These calculated values have been blurred a little, so none is exact

{"compound": "monoclinic gallium(III) oxide", "system": "complex formed by a hafnium dopant on a gallium site and a nitrogen dopant on an oxygen site (Hf_Ga–N_O)", "method": "approximate HSE06", "association energy for Hf_Ga^1+ + N_O^2+ -> (Hf_Ga–N_O)^3+ (> 0 is attractive) [eV]": -0.34}